GaP$_2$ (Pnnm) by ML-r2SCAN → estimated smallest direct band-gap energy E$_g$,dir 0.94 eV